A fitted model's guesses for possibly hypothetical materials (not calculations).

Task: estimate the ML-r2SCAN+rVV10 result for two-layer HfNBr (remark: this method failed a lab check).
Answer: interlayer separation energy 0.254 J/m2

Task: estimate the ML-r2SCAN+rVV10 result for two-layer MgGa2Se4 (remark: this method failed a lab check).
Answer: interlayer separation energy 0.246 J/m2

Task: estimate the ML-r2SCAN+rVV10 result for two-layer GaOCl (remark: this method failed a lab check).
Answer: interlayer separation energy 0.213 J/m2

Task: estimate the ML-r2SCAN+rVV10 result for bilayer HfTeSe (remark: this method failed a lab check).
Answer: interlayer separation energy 0.287 J/m2

Task: estimate the ML-r2SCAN+rVV10 result for two-layer NbTe2S2 (remark: this method failed a lab check).
Answer: interlayer separation energy 0.318 J/m2

Q: What does ML-r2SCAN+rVV10 give for two-layer LiBiP2Si6 (remark: this method failed a lab check)?
A: The interlayer separation energy is 0.318 J/m2.

Task: estimate the ML-r2SCAN+rVV10 result for two-layer CrCu2S4 (remark: this method failed a lab check).
Answer: interlayer separation energy 0.321 J/m2

Q: What does ML-r2SCAN+rVV10 give for bilayer Nb2CaSe6 (remark: this method failed a lab check)?
A: The interlayer separation energy is 0.316 J/m2.